ML estimates for known or invented materials.

When the SrZrO3/KNbO3 heterojunction (substrate: LaSc0.25In0.75O3(001)) is calculated with an ML model of a dielectric-dependent hybrid + SOC (remark: this method failed a lab check), the Ev(first layer) - Ev(second layer) is -0.72 eV. We ran an ML model of a dielectric-dependent hybrid + SOC on β-Al1.5Ga0.5O3/β-Al0.75In0.5Ga0.75O3 on β-Ga2O3(010) (remark: this method failed a lab check) and found that its Ev(first layer) - Ev(second layer) is -0.17 eV. We ran an ML model of a dielectric-dependent hybrid + SOC on the β-AlGaO3/β-Al0.75Ga1.25O3 heterojunction (substrate: β-In0.5Ga1.5O3(001)) (remark: this method failed a lab check) and found that its Ev(first layer) - Ev(second layer) is -0.03 eV. When BaTiO3/PbTi0.5Ge0.5O3 on NdScO3(001) is calculated with an ML model of a dielectric-dependent hybrid + SOC (remark: this method failed a lab check), the Ev(first layer) - Ev(second layer) is -0.73 eV.